Estimates for ideal, clean interfaces

bcc W(110) on top of Ba2Nb5O9(001) was studied in ML-estimated r²SCAN+rVV10, where its work per unit area to separate the interface into two free surfaces equals 1.95 J m-2.

Pm-3n Nb3Te(110) on I4/mmm Ca2ZnN2(001) was studied in ML-estimated r²SCAN+rVV10 (remark: this method failed a lab check: work of separation), where its work per unit area to separate the interface into two free surfaces equals 2.23 J m-2.